# Machine-learning estimates for real and hypothetical materials (not first-principles results)

Task: estimate the ML-r²SCAN result for the (101) surface of Pd2LaGeP (P4/nmm).
Answer: work function 3.02 eV

Q: What does ML-r²SCAN give for the (111) surface of Ni15CoHoEu3B4 (Cmmm)?
A: The work function is 3.69 eV.

Q: What does ML-GGA-PBEsol give for the (411) surface of Sr4Ta3O10 (I4/mmm)?
A: The work function is 2.66 eV.

Task: estimate the ML-r²SCAN result for the (001) surface of Fe2Si (Pnma).
Answer: work function 4.52 eV